Machine-learning estimates, not calculations

- SiC (space group P63mc), Bi migration by the vacancy mechanism, 4H, on C's site, paired with a vacancy of C, charge -1: ML-estimated r2SCAN migration barrier 4.99 eV
- θ-Al2O3, V_O-Cr_i pair: surrogate HSE06 (remark: shallow levels aren't counted) position of the +5/+4 level above the VBM 0.3 eV
- wurtzite ZnO, nearest-neighbor pair of Si substituting for Zn and Sb in place of one Zn atom: ML-estimated HSE06 (remark: shallow levels aren't counted) +2/+1 level relative to the VBM 2.28 eV
- Si3N4 (space group P63/m), C atom at an interstitial site carrying total charge 0, β-phase: estimated r2SCAN migration barrier 1.12 eV
- zinc-blende SiGe, substitutional nickel on the silicon sublattice next to phosphorus on the germanium site, an ordered alloy: surrogate HSE06 (remark: shallow levels aren't counted) position of the +1/0 level above the VBM 0.14 eV
- InP (space group F-43m), interstitial Cd with charge +2, zinc-blende: ML-r2SCAN diffusion barrier 0.6 eV
- baddeleyite (ZrO2), Al on the Zr sublattice paired with substitutional Ta on the Zr site at nearest-neighbour distance: ML-predicted HSE06 complex binding energy with E_F at the conduction band's bottom 0.09 eV
- polar orthorhombic HfO2, complex of a magnesium atom occupying a hafnium site and phosphorus substituting for hafnium: surrogate HSE06 complex binding energy for total charge -5 -0.43 eV
- wurtzite AlN, Ti on the Al sublattice and the Ta_Al substitutional defect side by side: ML-estimated HSE06 (remark: shallow levels aren't counted) energy of the +3/+2 transition above the valence band top 2.28 eV
- ZnTe (space group F-43m), Nb_Zn with a neighbouring V_Zn in charge state -1, zinc-blende: estimated HSE06 migration barrier 1.58 eV
- rutile GeO2, nearest-neighbour configuration of the Cl_O substitutional defect and a single Mg atom replacing Ge: surrogate HSE06 (remark: shallow levels aren't counted) ε(0/-1) measured down from the conduction band edge 2.88 eV
- HfZrO4, As(i) [+1], ordered ferroelectric: ML-predicted HSE06 migration energy 1.27 eV
- zinc-blende GaAs, B_Ga-Fe_i pair: ML-HSE06 binding energy (attraction positive) for B_Ga(0) + Fe_i(0) → B_Ga–Fe_i(0) 0.12 eV
- alpha-quartz SiO2 (space group P3221), complex of germanium replacing a silicon atom and scandium replacing a silicon atom: estimated HSE06 binding energy (positive if they attract) (Ge_Si(0) + Sc_Si(+1) → Ge_Si–Sc_Si(+1)) 0.17 eV
- monoclinic Ga2O3, C_O-N_O complex: ML-predicted HSE06 (remark: shallow levels aren't counted) ε(+5/+4) − E_V 0.65 eV
- wurtzite GaN, nearest-neighbor pair of a chromium atom at an interstitial site and scandium at a gallium site: estimated HSE06 binding energy of the neutral pair 0.41 eV
- SnO2 (space group P42/mnm), migration of interstitial Pt, rutile, charge 0: ML-predicted r2SCAN hopping barrier for long-range diffusion 0.83 eV
- h-BN, nearest-neighbour configuration of C occupying one B site and F occupying one N site: ML-estimated HSE06 (remark: shallow levels aren't counted) +3/+2 level, VBM-referenced 0.72 eV
- germanium, single Al atom replacing Ge adjacent to the Cr interstitial: surrogate HSE06 (remark: shallow levels aren't counted) transition level above valence band (+1/0) 0.41 eV
- bulk 2H-MoS2, Mn on Mo's site next to a vacancy of Mo: ML-HSE06 binding energy in the neutral charge state 0.9 eV
- zinc-blende ZnSe, F on Se's site next to interstitial Na: surrogate HSE06 binding energy (positive if they attract) (Fermi level at the valence band's top) -0.18 eV
- zinc-blende ZnS, Ag_Zn-P_S complex: ML-estimated HSE06 energy released by the reaction Ag_Zn(0) + P_S(+1) → Ag_Zn–P_S(+1) 0.74 eV
- cuprite copper(I) oxide, interstitial vanadium diffusion, doubly positive: ML-estimated r²SCAN migration barrier 0.83 eV
- rhombohedral LaAlO3 (space group R-3c), single Ba atom replacing La paired with Sc at a site normally held by Al at nearest-neighbour distance: surrogate HSE06 fixed-charge binding energy for Ba_La(0) + Sc_Al(0) → Ba_La–Sc_Al(0) 0.07 eV
- bixbyite In2O3, interstitial In beside a Fe atom at an interstitial site: ML-predicted HSE06 association energy for Fe_i(0) + In_i(+1) → Fe_i–In_i(+1) 0.46 eV